# Properties predicted by machine learning

- a-As$_5$Se$_{17}$Ta$_{32}$Te$_{46}$: ML-r²SCAN+rVV10 (remark: a learned potential made the glass) ΔE$_f$ -0.38 eV atom⁻¹
- amorphous Zr63Mg37 oxynitride with 30% N: ML-r²SCAN+rVV10 (remark: a learned potential made the glass) ΔE$_f$ -2.79 eV atom⁻¹
- a-Sr$_{0.91}$Hf$_{0.09}$O$_{1.09}$: ML-r²SCAN+rVV10 (remark: a learned potential made the glass) ΔE$_f$ -3.03 eV atom⁻¹
- amorphous Sb43In11Si46: ML-r²SCAN+rVV10 (remark: a learned potential made the glass) ΔE$_f$ 0.14 eV atom⁻¹
- a-Ca$_{63}$N$_{37}$ (2.821 g/cc): ML-r²SCAN+rVV10 (remark: a learned potential made the glass) ΔE$_f$ -0.69 eV atom⁻¹
- amorphous Sn39Zr23Sb21Si17 oxide: ML-r²SCAN+rVV10 (remark: a learned potential made the glass) ΔE$_f$ -2.30 eV atom⁻¹
- B$_{17}$Ta$_{62}$Zr$_{21}$ metallic glass: ML-r²SCAN (remark: a learned potential made the glass) ΔE$_f$ -0.01 eV atom⁻¹
- Nb$_{53}$W$_{47}$ metallic glass: ML-r²SCAN (remark: a learned potential made the glass) ΔE$_f$ 0.29 eV atom⁻¹
- a-Ge$_{32}$Si$_{21}$Te$_{47}$: ML-r²SCAN+rVV10 (remark: a learned potential made the glass) ΔE$_f$ 0.08 eV atom⁻¹
- a-W$_{0.51}$B$_{0.36}$Na$_{0.07}$Al$_{0.06}$O$_{2.195}$: ML-r²SCAN+rVV10 (remark: a learned potential made the glass) ΔE$_f$ -2.35 eV atom⁻¹
- a-Al$_{0.41}$Si$_{0.29}$Hf$_{0.21}$Zr$_{0.09}$O$_x$N$_y$ (N/(N+O) = 0.44): ML-r²SCAN+rVV10 (remark: a learned potential made the glass) ΔE$_f$ -2.39 eV atom⁻¹
- W$_{0.5}$Ta$_{0.2}$B$_{0.3}$ metallic glass: ML-r²SCAN (remark: a learned potential made the glass) ΔE$_f$ 0.00 eV atom⁻¹
- amorphous Si47La44Ti9 oxide: ML-r²SCAN+rVV10 (remark: a learned potential made the glass) ΔE$_f$ -3.41 eV atom⁻¹
- B$_6$Fe$_{74}$P$_8$Si$_{12}$ metallic glass: ML-r²SCAN (remark: a learned potential made the glass) ΔE$_f$ -0.07 eV atom⁻¹
- amorphous B61H39 at 1.771 g/cm³: ML-r²SCAN+rVV10 (remark: a learned potential made the glass) ΔE$_f$ 0.07 eV atom⁻¹
- amorphous Zr69Si16Ti15 oxide: ML-r²SCAN+rVV10 (remark: a learned potential made the glass) ΔE$_f$ -3.50 eV atom⁻¹